# Neural-network predictions for known or invented materials (not simulated directly)

ML-r²SCAN run on HfHg6 in P4/mmm finished: elastic constant C12 = 55 GPa
ML-r²SCAN run on Cu12Ga8RhSc9 in #3 finished: elastic constant C12 = 79 GPa
ML-r²SCAN run on In4Mg2Sb3 in #12 finished: elastic constant C12 = 30 GPa
ML-r²SCAN run on CaO2PTa in #26 finished: elastic constant C12 = 67 GPa